Sr4Li7AgO8 in #31
functional: ML-r²SCAN+rVV10 shifted to the HSE06 gap
ideal solar cell efficiency for a 0.5 μm thick absorber with direct absorption only: 0 %

VRhSnO6 in #102
functional: ML-r²SCAN+U shifted to the HSE06 gap
ideal solar cell efficiency for a 0.5 μm thick absorber with direct absorption only: 26 %

Sc3(SeO3)4F in #186
functional: ML-r²SCAN shifted to the HSE06 gap
ideal solar cell efficiency for a 0.5 μm thick absorber with direct absorption only: 0 %

Li4Cd2P2Se in #164
functional: ML-r²SCAN shifted to the HSE06 gap
ideal solar cell efficiency for a 0.5 μm thick absorber with direct absorption only: 18 %

ordered Al0.5Ga1.5Te1.25S3.75 in #2
functional: ML-r²SCAN+rVV10 shifted to the HSE06 gap
ideal solar cell efficiency for a 0.5 μm thick absorber with direct absorption only: 24 %

Zn2P2SeS6 in P-1
functional: ML-r²SCAN+rVV10 shifted to the HSE06 gap
ideal solar cell efficiency for a 0.5 μm thick absorber with direct absorption only: 2 %

Ag2TiF5 in #15
functional: ML-r²SCAN+U shifted to the HSE06 gap
ideal solar cell efficiency for a 0.5 μm thick absorber with direct absorption only: 3 %

Li2LaScTe2S2 in #2
functional: ML-r²SCAN+rVV10 shifted to the HSE06 gap
ideal solar cell efficiency for a 0.5 μm thick absorber with direct absorption only: 15 %

Fr3CsF4 in #65
functional: ML-r²SCAN shifted to the HSE06 gap + spin-orbit coupling
ideal solar cell efficiency for a 0.5 μm thick absorber with direct absorption only: 0 %

SiMn2S4 in #126
functional: ML-r²SCAN shifted to the HSE06 gap
ideal solar cell efficiency for a 0.5 μm thick absorber with direct absorption only: 2 %

Li2CdF5 in #15
functional: ML-r²SCAN+U shifted to the HSE06 gap
ideal solar cell efficiency for a 0.5 μm thick absorber with direct absorption only: 18 %

Ag3GeF7 in #8
functional: ML-r²SCAN shifted to the HSE06 gap
ideal solar cell efficiency for a 0.5 μm thick absorber with direct absorption only: 3 %

Na2NiMnF7 in #62
functional: ML-r²SCAN+U shifted to the HSE06 gap
ideal solar cell efficiency for a 0.5 μm thick absorber with direct absorption only: 1 %

K2MnBr3Cl in #40
functional: ML-r²SCAN+U+rVV10 shifted to the HSE06 gap
ideal solar cell efficiency for a 0.5 μm thick absorber with direct absorption only: 0 %

Na4OsO6 in #167
functional: ML-r²SCAN shifted to the HSE06 gap
ideal solar cell efficiency for a 0.5 μm thick absorber with direct absorption only: 8 %

Rb2ZnP2O6 in #2
functional: ML-r²SCAN+rVV10 shifted to the HSE06 gap
ideal solar cell efficiency for a 0.5 μm thick absorber with direct absorption only: 0 %